formula; symmetry; functional; predicted band gap Eg [eV]
Cs2AgVS4; Fddd; ML-r2SCAN+rVV10; 1.61